Estimates for ideal, clean interfaces

At the ML-estimated r2SCAN+rVV10 level, the MgO(100)/Y3TaO7(010) interface shows an ideal work of separation of 0.49 J/m2. At the ML-estimated r2SCAN+rVV10 level, the WB(112)/ThSe(100) interface shows an ideal work of separation of 2.36 J/m2. According to ML-estimated r2SCAN+rVV10, I4/mmm TiH2(101) on Pbam Ru5Si3(010) has an ideal work of separation of 3.11 J/m2. According to ML-estimated r2SCAN+rVV10, M′-fergusonite-structured YTaO4(−111) covered by Be(0001) (remark: this method failed a lab check: a work of adhesion's change between two substrates) has an ideal work of separation of 0.94 J/m2. According to ML-estimated r2SCAN+rVV10, the Ti2AlN(0001)/NiGe(101) interface has an ideal work of separation of 4.48 J/m2. According to ML-estimated r2SCAN+rVV10, the V(100)/RbErS2(10-14) interface (remark: this method failed a lab check: work of separation) has an ideal work of separation of 1.3 J/m2. According to ML-estimated r2SCAN+rVV10, the HfH2(101)/ScPt(111) interface has an ideal work of separation of 2.25 J/m2. According to ML-estimated r2SCAN+rVV10, the Sb2AsS2(20-1)/AgBr(110) interface has an ideal work of separation of 0.5 J/m2. According to ML-estimated r2SCAN+rVV10, Si-ended 312 MAX-structured Ti3SiC2(0001) covered by Os(0001) (remark: this method has passed no lab check, and failed one on pairs that react) has an ideal work of separation of 4.63 J/m2. At the ML-estimated r2SCAN+rVV10 level, the CuAu(001)/Pd4Se(100) interface shows an ideal work of separation of 3.89 J/m2. According to ML-estimated r2SCAN+rVV10, the PdCu3(100)/Ba2Nb5O9(001) interface has an ideal work of separation of 1.49 J/m2. According to ML-estimated r2SCAN+rVV10, the MoB2(10-14)/MgAg(111) interface has an ideal work of separation of 2.25 J/m2. At the ML-estimated r2SCAN+rVV10 level, MnP-structured NiSi(111) covered by TiAl(101) (remark: this method has passed no lab check, and failed one on pairs that react) shows an ideal work of separation of 3.42 J/m2. At the ML-estimated r2SCAN+rVV10 level, the InSe(0001) (P6_3/mmc)/GaP(110) interface shows an ideal work of separation of 0.2 J/m2. According to ML-estimated r2SCAN+rVV10, the TiGe2(111)/Th(110) interface has an ideal work of separation of 2.97 J/m2. At the ML-estimated r2SCAN+rVV10 level, the Cu(100)/Hf3AlN(010) interface shows an ideal work of separation of 4 J/m2. According to ML-estimated r2SCAN+rVV10, the PtGe(001)/Ba3V2O8(01-15) interface (remark: this method failed a lab check: work of separation) has an ideal work of separation of 0.88 J/m2. At the ML-estimated r2SCAN+rVV10 level, the TaIr3(100)/BaWO4(112) interface (remark: this method failed a lab check: work of separation) shows an ideal work of separation of 1.42 J/m2. According to ML-estimated r2SCAN+rVV10, Ir(001) on YF3(010) (β-YF3 structure) (remark: this method failed a lab check: a work of adhesion's change between two substrates) has an ideal work of separation of 0.48 J/m2. At the ML-estimated r2SCAN+rVV10 level, the Ta(100)/Ca4As2O(001) interface (remark: this method failed a lab check: work of separation) shows an ideal work of separation of 1.35 J/m2. At the ML-estimated r2SCAN+rVV10 level, the BaSrTi2O6(100) [perovskite (110)]/LaInO3(100) interface shows an ideal work of separation of 2.54 J/m2. According to ML-estimated r2SCAN+rVV10, the TiAl3(101)/WSi2(110) interface has an ideal work of separation of 3.71 J/m2. According to ML-estimated r2SCAN+rVV10, Fd-3m HfW2(100) on P6/mmm YB2(11-20) has an ideal work of separation of 3.94 J/m2. According to ML-estimated r2SCAN+rVV10, the fcc Co(111)/Nb3Si2(111) interface has an ideal work of separation of 3.89 J/m2.